{"compound": "Mg-Ga-Ag compound Mg₂GaAg₂", "space_group": "P2₁", "method": "ML-DFT-r2SCAN", "shear modulus [GPa]": 27.3}
{"compound": "AgPSe₄", "space_group": "C2/c", "method": "ML-DFT-r2SCAN", "shear modulus [GPa]": 5.5}
{"compound": "SrU₂S₆ (strontium uranium sulfide)", "space_group": "P3̄1m", "method": "ML-DFT-r2SCAN", "shear modulus [GPa]": 15.6}
{"compound": "DyIrAs₂ (dysprosium iridium arsenide)", "space_group": "Immm", "method": "ML-DFT-r2SCAN", "shear modulus [GPa]": 66}